Surrogate-model predictions

When cubic LaMg$_2$(111)/hexagonal Ru(10-10) is calculated with estimated r2SCAN+rVV10, the work of separation (WoS) is 3.8 J/m².
When orthorhombic Pd$_2$B(101)/tetragonal Zr$_3$GeO$_8$(101) is calculated with estimated r2SCAN+rVV10 (remark: this method failed a lab check: work of separation), the work of separation (WoS) is 1.69 J/m².
When tetragonal Sr$_3$Ti$_2$O$_7$(001)/cubic GaP(110) is calculated with estimated r2SCAN+rVV10, the work of separation (WoS) is 0.65 J/m².
We ran estimated r2SCAN+rVV10 on I41md TaP(001) on P212121 BaSiO3(001) (remark: this method failed a lab check: work of separation) and found that its work of separation (WoS) is 1.48 J/m².
We ran estimated r2SCAN+rVV10 on orthorhombic BaPd(010)/C15 MgCu$_2$(100) and found that its work of separation (WoS) is 1.45 J/m².
We ran estimated r2SCAN+rVV10 on orthorhombic Cu$_2$SnTe$_3$(010)/trigonal AgScSe$_2$(10-10) (remark: this method failed a lab check: work of separation) and found that its work of separation (WoS) is 0.33 J/m².
When orthorhombic BaPd(111)/rhombohedral RbHoO$_2$(10-14) is calculated with estimated r2SCAN+rVV10 (remark: this method failed a lab check: work of separation), the work of separation (WoS) is 0.73 J/m².
When P63/mmc V2AlC(0001) on Fd-3m YNi2(111) is calculated with estimated r2SCAN+rVV10, the work of separation (WoS) is 3.67 J/m².
We ran estimated r2SCAN+rVV10 on rock-salt PaAs(100)/orthorhombic Nb$_3$B$_4$(001) and found that its work of separation (WoS) is 2.95 J/m².
We ran estimated r2SCAN+rVV10 on Fm-3m Ni(110) on I4/mcm Pt3Ge(211) and found that its work of separation (WoS) is 3.79 J/m².
We ran estimated r2SCAN+rVV10 on orthorhombic Ir$_3$Si$_4$(100)/cubic SrMnO$_3$(100) (remark: this method failed a lab check: work of separation) and found that its work of separation (WoS) is 3.06 J/m².
We ran estimated r2SCAN+rVV10 on F-43m BAs(100) on P4/mbm KAlF4(001) and found that its work of separation (WoS) is 0.15 J/m².
When tetragonal CrO$_2$(100)/cubic CaTe(100) is calculated with estimated r2SCAN+rVV10 (remark: this method failed a lab check: work of separation), the work of separation (WoS) is 1.3 J/m².
We ran estimated r2SCAN+rVV10 on cubic ZrC(100)/monoclinic Pt$_6$Si$_5$(001) and found that its work of separation (WoS) is 2.62 J/m².
When hexagonal Zr$_5$Al$_3$C(10-10)/cubic Co$_2$MnGa(110) is calculated with estimated r2SCAN+rVV10, the work of separation (WoS) is 3.7 J/m².
When cubic TmAu(111)/hexagonal WSe$_2$(0001) is calculated with estimated r2SCAN+rVV10 (remark: this method failed a lab check: work of separation), the work of separation (WoS) is 1.1 J/m².
When cubic DyH$_2$(110)/wurtzite-derived Zn$_2$PN$_3$(100) is calculated with estimated r2SCAN+rVV10 (remark: this method failed a lab check: work of separation), the work of separation (WoS) is 1.59 J/m².
When δ-Ni$_2$Si(101)/bcc Mo(110) is calculated with estimated r2SCAN+rVV10, the work of separation (WoS) is 4.79 J/m².
We ran estimated r2SCAN+rVV10 on hexagonal Zn(0001)/tetragonal K$_2$PdCl$_4$(001) (remark: this method failed a lab check: work of separation) and found that its work of separation (WoS) is 0.27 J/m².
We ran estimated r2SCAN+rVV10 on tetragonal ZrH$_2$(101)/hexagonal Nb$_5$N$_6$(0001) and found that its work of separation (WoS) is 1.68 J/m².
When tetragonal Y$_2$BiO$_2$(101)/hexagonal Al$_5$C$_3$N(0001) is calculated with estimated r2SCAN+rVV10 (remark: this method failed a lab check: work of separation), the work of separation (WoS) is 1 J/m².
When β-YF3-structured YF$_3$(001) with a Re(0001) overlayer is calculated with estimated r2SCAN+rVV10 (remark: this method failed a lab check: a work of adhesion's change between two substrates), the interfacial cleavage energy is 0.67 J/m².
We ran estimated r2SCAN+rVV10 on tetragonal TaAs(001)/cubic CdS(110) (remark: this method failed a lab check: work of separation) and found that its work of separation (WoS) is 1.93 J/m².
When cubic CsHgF$_3$(110)/cubic C(100) is calculated with estimated r2SCAN+rVV10, the work of separation (WoS) is 2.13 J/m².
When cubic ScPt(111)/cubic AlP(100) is calculated with estimated r2SCAN+rVV10 (remark: this method failed a lab check: work of separation), the work of separation (WoS) is 2.33 J/m².
We ran estimated r2SCAN+rVV10 on tetragonal Zr$_5$Te$_4$(110)/stannite Ag$_2$ZnSnS$_4$(001) (remark: this method failed a lab check: work of separation) and found that its work of separation (WoS) is 0.8 J/m².
When hexagonal Mg(0001)/cubic CoSi$_2$(110) is calculated with estimated r2SCAN+rVV10, the work of separation (WoS) is 2.21 J/m².
When hexagonal YCu$_5$(0001)/cubic SnTe(110) is calculated with estimated r2SCAN+rVV10 (remark: this method failed a lab check: work of separation), the work of separation (WoS) is 1.56 J/m².
When cubic VN(100)/cubic Cu$_3$Au(110) is calculated with estimated r2SCAN+rVV10, the work of separation (WoS) is 1.95 J/m².
We ran estimated r2SCAN+rVV10 on Fm-3m ThSe(100) on P-4m2 InGaSb2(001) [zincblende (100)] (remark: this method failed a lab check: work of separation) and found that its work of separation (WoS) is 1.23 J/m².
We ran estimated r2SCAN+rVV10 on hexagonal Ti$_2$GaC(0001)/orthorhombic GdAlO$_3$(110) (remark: this method failed a lab check: work of separation) and found that its work of separation (WoS) is 2.81 J/m².
We ran estimated r2SCAN+rVV10 on tetragonal TiAl$_3$(101)/C49 ZrSi$_2$(001) and found that its work of separation (WoS) is 2.95 J/m².